Output of a DFT surrogate for real and hypothetical materials:

YbTeNi [Pnma] / ML-DFT (r2SCAN) / modulus of rigidity (G): 34.4 GPa
Y₂Ca₃BaSb₂O₁₂ [P1, No. 1] / ML-DFT (r2SCAN) / electronic part of the relative permittivity at the r²SCAN level: 3.75